Values estimated by a neural network

Calculations on NiSO4 (P-4) with ML-r2SCAN+U yield a formation energy of -1.4 eV per atom.

With ML-r2SCAN+rVV10, we obtain for Sr4Mn3As6Rh2 (Pbam) a formation energy of -1.0 eV per atom.

With ML-DFT-r2SCAN, we obtain for Hf4Pd3O3 (Cmcm) a formation energy of -2.0 eV per atom.

With ML-DFT-r2SCAN, we obtain for Ba2Sc2Cu4Ni3Ge6 (Pm) a formation energy of -0.5 eV per atom.